According to ML-r2SCAN with hybrid band edges, the a-Lu0.8Si0.2O1.6–1L WS2 interface (remark: a learned potential made the glass; this method failed a lab check) has a ΔEc (Lu0.8Si0.2O1.6 relative to WS2) of 2.76 eV. According to ML-r2SCAN with hybrid band edges, amorphous Tm0.8Ge0.2O1.6 on 4H-SiC (remark: a learned potential made the glass; this method failed a lab check; 4f levels left out) has a ΔEc (Tm0.8Ge0.2O1.6 relative to 4H-SiC) of 0.21 eV. At the ML-r2SCAN with hybrid band edges level, the a-P0.7Mg0.3O2.05–Si interface (remark: a learned potential made the glass; this method failed a lab check) shows a ΔEc (P0.7Mg0.3O2.05 relative to Si) of 3.64 eV. According to ML-r2SCAN with hybrid band edges, the a-Ti0.9Sc0.1O1.95–InAs interface (remark: a learned potential made the glass; this method failed a lab check) has a ΔEc (Ti0.9Sc0.1O1.95 relative to InAs) of 2.01 eV. At the ML-r2SCAN with hybrid band edges level, the a-Ba0.8Ti0.2O1.2–1L WSe2 interface (remark: a learned potential made the glass; this method failed a lab check) shows a ΔEc (Ba0.8Ti0.2O1.2 relative to WSe2) of 2.72 eV. At the ML-r2SCAN with hybrid band edges level, the a-B0.7Lu0.3O1.5–InGaAs2 interface (remark: a learned potential made the glass; this method failed a lab check) shows a ΔEc (B0.7Lu0.3O1.5 relative to InGaAs2) of 4.10 eV. According to ML-r2SCAN with hybrid band edges, the a-SiO1.45N0.36–GaP interface (remark: a learned potential made the glass; this method failed a lab check) has a ΔEc (Si1O1.45N0.36 relative to GaP) of 3.08 eV. According to ML-r2SCAN with hybrid band edges, amorphous Ca0.6Nb0.4O1.6 on monolayer MoS2 (remark: a learned potential made the glass; this method failed a lab check) has a ΔEc (Ca0.6Nb0.4O1.6 relative to MoS2) of 2.65 eV. According to ML-r2SCAN with hybrid band edges, the a-Er0.7Si0.3O1.65–GaN interface (remark: a learned potential made the glass; this method failed a lab check; 4f levels left out) has a ΔEc (Er0.7Si0.3O1.65 relative to GaN) of 2.27 eV. According to ML-r2SCAN with hybrid band edges, the a-Si0.9Sc0.1O1.95–GaN interface (remark: a learned potential made the glass; this method failed a lab check) has a ΔEc (Si0.9Sc0.1O1.95 relative to GaN) of 4.01 eV. At the ML-r2SCAN with hybrid band edges level, the a-Hf0.7Ga0.3O1.85–Ge interface (remark: a learned potential made the glass; this method failed a lab check) shows a ΔEc (Hf0.7Ga0.3O1.85 relative to Ge) of 2.31 eV. According to ML-r2SCAN with hybrid band edges, the a-Si0.7Ti0.3O2–4H-SiC interface (remark: a learned potential made the glass; this method failed a lab check) has a ΔEc (Si0.7Ti0.3O2 relative to 4H-SiC) of 1.18 eV. According to ML-r2SCAN with hybrid band edges, amorphous Nb1O1.52Hf0.65 on GaN (remark: a learned potential made the glass; this method failed a lab check) has a ΔEc (Nb1O1.52Hf0.65 relative to GaN) of 0.60 eV. At the ML-r2SCAN with hybrid band edges level, the a-Si0.9Al0.1O1.95–SiGe3 interface (remark: a learned potential made the glass; this method failed a lab check) shows a ΔEc (Si0.9Al0.1O1.95 relative to SiGe3) of 3.94 eV. At the ML-r2SCAN with hybrid band edges level, the a-Sn0.9Tb0.1O1.95–4H-SiC interface (remark: a learned potential made the glass; this method failed a lab check; 4f levels left out) shows a ΔEc (Sn0.9Tb0.1O1.95 relative to 4H-SiC) of -1.85 eV. At the ML-r2SCAN with hybrid band edges level, amorphous Al0.5Ti0.5O1.07N0.46 on monolayer MoS2 (remark: a learned potential made the glass; this method failed a lab check) shows a ΔEc (Al0.5Ti0.5O1.07N0.46 relative to MoS2) of 0.84 eV. At the ML-r2SCAN with hybrid band edges level, the a-Si0.9Mg0.1O1.9–GaAs interface (remark: a learned potential made the glass; this method failed a lab check) shows a ΔEc (Si0.9Mg0.1O1.9 relative to GaAs) of 3.68 eV. At the ML-r2SCAN with hybrid band edges level, the a-Ga0.9Sc0.1O1.5–Ge interface (remark: a learned potential made the glass; this method failed a lab check) shows a ΔEc (Ga0.9Sc0.1O1.5 relative to Ge) of 0.58 eV. According to ML-r2SCAN with hybrid band edges, the a-ZrO1.45N0.36–GaAs interface (remark: a learned potential made the glass; this method failed a lab check) has a ΔEc (Zr1O1.45N0.36 relative to GaAs) of 1.06 eV. According to ML-r2SCAN with hybrid band edges, the a-Ba0.8Ge0.2O1.2–InGaAs2 interface (remark: a learned potential made the glass; this method failed a lab check) has a ΔEc (Ba0.8Ge0.2O1.2 relative to InGaAs2) of 2.08 eV. At the ML-r2SCAN with hybrid band edges level, the a-Zr0.6Ta0.4O2.2–Si interface (remark: a learned potential made the glass; this method failed a lab check) shows a ΔEc (Zr0.6Ta0.4O2.2 relative to Si) of 0.86 eV. At the ML-r2SCAN with hybrid band edges level, the a-Tm0.9Sm0.1O1.5–InAlAs2 interface (remark: a learned potential made the glass; this method failed a lab check; 4f levels left out) shows a ΔEc (Tm0.9Sm0.1O1.5 relative to InAlAs2) of 1.64 eV. At the ML-r2SCAN with hybrid band edges level, the a-Y0.7Hf0.3O1.65–GaN interface (remark: a learned potential made the glass; this method failed a lab check) shows a ΔEc (Y0.7Hf0.3O1.65 relative to GaN) of 1.56 eV. At the ML-r2SCAN with hybrid band edges level, the a-Si0.7B0.3O1.85–GaN interface (remark: a learned potential made the glass; this method failed a lab check) shows a ΔEc (Si0.7B0.3O1.85 relative to GaN) of 4.30 eV.